Estimates, from a fitted model

One useful number: Si3NiAs4 has an ML-estimated room-temperature thermal conductivity of 8.6 W/(m K).

IIRC the ML-estimated coefficient of thermal conductivity of Nd0.02VLu0.98O4 is around 8.6 W/(m K).

pretty sure the ML-estimated thermal conductivity of As2NbS8 is 2.6 W/mK

Correction: the ML-estimated thermal conductivity λ of Sm3Yb(SO)3 is 2.27 W/(m K).

Specification: ML-estimated total thermal conductivity of NbPSn, 8.6 W/m·K

The ML-estimated room-temperature thermal conductivity of SrMo2SSe4 is 2.7 W/(m K) (room temperature).

As for SrH4SO6, its ML-estimated thermal conductivity is 0.0052 W/(cm K).